Rough figures, taken from calculations and perturbed at random

crystal; system; theory; hopping barrier for long-range diffusion (in all three dimensions) [eV]
MgO; interstitially diffusing Zn, q = 0, rock-salt; approximate r2SCAN; 0.96